Surrogate-model predictions.

With ML-r2SCAN, we obtain for NaCd13 (space group Fm-3c) a reflectance (dip in reflectance) of 73.7 %.

Calculations on Ga2PtRuAu (space group P4/nmm) with ML-r2SCAN yield a reflectance (dip in reflectance) of 48.9 %.

With ML-r2SCAN, we obtain for Rh2MnTi (space group P4/mmm) a reflectance (dip in reflectance) of 53.3 %.

With ML-r2SCAN, we obtain for Al5AuRh4 (space group P4/mmm) a reflectance (dip in reflectance) of 39.0 %.

With ML-r2SCAN, we obtain for Y6Al3Ge9Mo4IrPt12 (space group R3m) a reflectance (dip in reflectance) of 45.8 %.

Calculations on TaCo2Au (space group P42/m) with ML-r2SCAN yield a reflectance (dip in reflectance) of 53.9 %.

With ML-r2SCAN, we obtain for Tl2HfAl (space group P2/m) a reflectance (dip in reflectance) of 55.9 %.

With ML-r2SCAN, we obtain for BaTiNiBi2 (space group I-4m2) a reflectance (dip in reflectance) of 37.7 %.

Calculations on Al5PtAuSm (space group P-4m2) with ML-r2SCAN yield a reflectance (dip in reflectance) of 50.7 %.

Calculations on Nb3Ta4 (space group R-3m) with ML-r2SCAN yield a reflectance (dip in reflectance) of 42.3 %.

With ML-r2SCAN, we obtain for Pb9Ti4Ca3O4 (space group Pm-3m) a reflectance (dip in reflectance) of 49.9 %.

With ML-r2SCAN, we obtain for K5F (space group Cmmm) a reflectance (dip in reflectance) of 24.1 %.

With ML-r2SCAN, we obtain for ZrSc2BC3 (space group P4/mmm) a reflectance (dip in reflectance) of 31.0 %.

With ML-r2SCAN, we obtain for Li4AlSiN2 (space group P-6m2) a reflectance (dip in reflectance) of 24.0 %.

With ML-r2SCAN, we obtain for Au3RhCa2Sb4 (space group R-3m) a reflectance (dip in reflectance) of 43.3 %.

With ML-r2SCAN, we obtain for ScAgLa (space group C2/m) a reflectance (dip in reflectance) of 53.5 %.

Calculations on Au3Ca3Co (space group Cmcm) with ML-r2SCAN yield a reflectance (dip in reflectance) of 53.8 %.

Calculations on Ag2Cu2InMg3 (space group P2/m) with ML-r2SCAN yield a reflectance (dip in reflectance) of 69.0 %.

With ML-r2SCAN, we obtain for ScNAg2 (space group Cmcm) a reflectance (dip in reflectance) of 37.4 %.

Calculations on ScSiAs (space group P4/nmm) with ML-r2SCAN+rVV10 yield a reflectance (dip in reflectance) of 42.9 %.

Calculations on CaCuTlSi2 (space group I-4m2) with ML-r2SCAN yield a reflectance (dip in reflectance) of 44.8 %.

Calculations on ZnAg4Ga5 (space group P4/mmm) with ML-r2SCAN yield a reflectance (dip in reflectance) of 74.0 %.

Calculations on Ca2La3Al3Sb12 (space group P4/nmm) with ML-r2SCAN+rVV10 yield a reflectance (dip in reflectance) of 41.4 %.

With ML-r2SCAN, we obtain for Cr3TaMg2HfN6 (space group P2/m) a reflectance (dip in reflectance) of 30.9 %.

Calculations on Pt10Zn2Hf3Sr6Ba4 (space group P4/mbm) with ML-r2SCAN yield a reflectance (dip in reflectance) of 32.3 %.

Calculations on Zn3Au4AgY2 (space group P-4m2) with ML-r2SCAN yield a reflectance (dip in reflectance) of 40.0 %.

Calculations on Ir2Ag2MgSr (space group P-3m1) with ML-r2SCAN yield a reflectance (dip in reflectance) of 47.7 %.

Calculations on Hg3Ag2Se6 (space group C2/m) with ML-r2SCAN yield a reflectance (dip in reflectance) of 30.2 %.

Calculations on ordered Ta1.25Nb0.75C (space group Pm) with ML-r2SCAN yield a reflectance (dip in reflectance) of 47.3 %.

With ML-r2SCAN, we obtain for Sn3Ba2 (space group Immm) a reflectance (dip in reflectance) of 43.3 %.

With ML-r2SCAN, we obtain for NiGaY (space group P6_3/mmc) a reflectance (dip in reflectance) of 39.3 %.

With ML-r2SCAN, we obtain for Co5SrY4 (space group P4/mmm) a reflectance (dip in reflectance) of 46.4 %.